{"formula": "amorphous Ge69Se31", "xc": "ML-r2SCAN+D3", "remark": "a learned potential made the glass", "estimated electronic band gap ignoring tail states [eV]": 1.27}
{"formula": "Dy3NiP3Ge2", "sg": "P-62m", "xc": "ML-r²SCAN", "electron-phonon resistivity at 300 K [micro-ohm cm]": 46.3}
{"formula": "C7 N9 Y3 Zr14", "sg": "R3̄m, rhombohedral", "xc": "ML-r²SCAN", "remark": "without LO-TO splitting", "ω_max(Γ) [1/cm]": 649}
{"formula": "Cl5 I1 K2", "sg": "P2₁/m, monoclinic", "xc": "ML-r²SCAN", "elastic shear modulus [GPa]": 5.3}
{"formula": "Pa2Se5", "sg": "P42/nmc", "xc": "ML-HSE06", "estimated band gap [eV]": 0.16}
{"formula": "S5 Tl1 Zr4", "sg": "P6₃/mmc, hexagonal", "xc": "ML-r2SCAN+rVV10", "elastic shear modulus [GPa]": 50}
{"formula": "Ga(010) on top of scheelite-structured BaWO₄(001)", "xc": "ML-r2SCAN+rVV10 with HSE06 band edges", "n-type Schottky barrier height [eV]": 1.91}
{"formula": "BaCa2CoF8", "sg": "I213", "xc": "ML-HSE06", "high-frequency dielectric constant ε∞": 2.23}